Q: What does ML-r²SCAN give for Sc2Be8Cu5Si4 in Cmcm?
A: The lowest plasma frequency is 2.7 eV.

Task: estimate the ML-r²SCAN result for Cu3Nb in R-3m.
Answer: lowest plasma frequency 4.3 eV

Task: estimate the ML-r²SCAN result for HfB5Mn4 in P4/mmm, tetragonal.
Answer: lowest plasma frequency 1.8 eV

Q: What does ML-r²SCAN give for InIrAl in P42/m, tetragonal?
A: The lowest plasma frequency is 3.2 eV.